Note: every value here is a machine-learned estimate of the named method's result; none was calculated or measured. Some random noise has been added.

This section concerns an interface between Ti and SiGe(110) containing B at an interstitial site (remark: an idealized interface), whose interface segregation energy (lowest-energy interface site minus semiconductor bulk site) in estimated DFT (r2SCAN) is about -3.0 eV.
Applied to a ruthenium-vacancy complex (V(Ge)–Ru(Ge)) in α-germanium, estimated hybrid DFT (HSE06) gives the complex binding energy (energy cost of separating the pair) for neutral pair from neutral constituents as 1.6 eV.
For the Fe–Cr complex (FeGe–CrSi) in zincblende Si₀.₅Ge₀.₅ (ordered alloy), the association energy for neutral defects (positive if bound) at the estimated hybrid DFT (HSE06) level of theory is 1.46 eV.
For a complex of Mo on the Si site and Re on the Si site (Mo_Si–Re_Si) in zircon-type ZrSiO₄, the estimated hybrid DFT (HSE06) pairing energy (neutral defects, energy cost of separating the pair) is 0.5 eV.
Estimated hybrid DFT (HSE06) pair binding energy (energy released on pairing) for neutral defects for a Cr–Li defect pair (Cr_{i}–Li_{Zn}) in zinc-blende ZnS (F-43m, cubic): 3.47 eV.
For the complex formed by Pd in an interstitial position and Cl in an interstitial position in diamond-cubic Ge (Fd-3m), we find the estimated hybrid DFT (HSE06) binding energy of the complex for neutral pair from neutral constituents (positive means attraction) to be about 0.42 eV.
The estimated DFT (r2SCAN) prediction for the bulk-to-interface segregation energy of an extra Zr atom between lattice sites where Zr$_2$Ag (relaxed from COD 1509570) meets Si(100) (remark: an idealized interface) is -2.3 eV.
The table lists the estimated hybrid DFT (HSE06) binding energy of the complex (positive = bound) for neutral pair from neutral constituents for the Li interstitial neighboring the Nb interstitial in diamond-cubic germanium as 0.80 eV.
Evaluating the binding energy E_b (positive if bound) for neutral defects for an interstitial Au atom adjacent to an interstitial Zn atom in zinc blende SiGe (F-43m, modeled as an ordered alloy) with estimated hybrid DFT (HSE06) gives 1.33 eV.
In the case of Al on Ge's site next to Se on Si's site in zinc-blende SiGe (F-43m, an ordered alloy), the association energy for neutral defects (energy cost of separating the pair) from estimated hybrid DFT (HSE06) is 1.36 eV.
In the estimated r²SCAN+rVV10 description of Pb(111) on Pb-terminated PbTiO$_3$(100) with 2.4e14 atoms/cm² of Ti trapped beneath the film (remark: this method failed a lab check: a work of adhesion's change between two substrates), the relaxed interfacial work of separation is 0.3 J/m^2.
According to estimated hybrid DFT (HSE06), the complex binding energy for neutral pair from neutral constituents (energy released on pairing) for interstitial Na next to interstitial Na in diamond cubic Si (Fd-3m) equals about 1.24 eV.
Turning to rock salt-structured TaN(001) covered first with Ti impurities at 5.2e14 cm⁻² and then with CuZn(110) (remark: this method has passed no lab check, and failed one on pairs that react), the estimated r²SCAN+rVV10 relaxed adhesion energy (work per area to split the interface, minimized over which surface keeps the impurity) amounts to 3.3 J/m^2.
Note on the S-Cd pair (SO–CdAl) in θ-aluminium oxide: E_b for neutral pair from neutral constituents (isolated defects minus complex) with estimated hybrid DFT (HSE06) is about 0.7 eV.
